Neural-network predictions for real and hypothetical materials (not calculations):

ScCu3Au4 (space group Immm) by ML-r2SCAN -> sunlight absorbed by an opaque piece 33.7 %
Mn2TaSn (space group Fm-3m) by ML-r2SCAN -> sunlight absorbed by an opaque piece 47.9 %
ScMn5Ga4 (space group P4/mmm) by ML-r2SCAN -> sunlight absorbed by an opaque piece 42.5 %
La7Ti2Ni2Ge2N7 (space group Pm) by ML-r2SCAN -> sunlight absorbed by an opaque piece 60.5 %
HZr3S6 (space group R-3) by ML-r2SCAN -> sunlight absorbed by an opaque piece 71.8 %
BaGe2 (space group P-3m1) by ML-r2SCAN -> sunlight absorbed by an opaque piece 55.6 %
Ni4ZnGa3 (space group R3) by ML-r2SCAN -> sunlight absorbed by an opaque piece 42.8 %
MgIrCuGe2 (space group I-4m2) by ML-r2SCAN -> sunlight absorbed by an opaque piece 39.4 %
Al6Zn15SiNiPd12 (space group Ima2) by ML-r2SCAN -> sunlight absorbed by an opaque piece 33.5 %
LaZn10Cu9Ni2 (space group R-3m) by ML-r2SCAN -> sunlight absorbed by an opaque piece 27.0 %
Y2ZrRh3 (space group Pmmn) by ML-r2SCAN -> sunlight absorbed by an opaque piece 43.6 %
Li2Zr3CuSi2Pd16 (space group P4/mmm) by ML-r2SCAN -> sunlight absorbed by an opaque piece 43.0 %
Cu3Ag2Ga8 (space group P2/m) by ML-r2SCAN -> sunlight absorbed by an opaque piece 21.9 %
Zr3Ni5Pt28Rh12 (space group P4mm) by ML-r2SCAN -> sunlight absorbed by an opaque piece 27.8 %
Ba2Ag3Ga4Sn (space group P-4m2) by ML-r2SCAN -> sunlight absorbed by an opaque piece 37.7 %
Pd5Sn3S (space group P63/mcm) by ML-r2SCAN -> sunlight absorbed by an opaque piece 41.2 %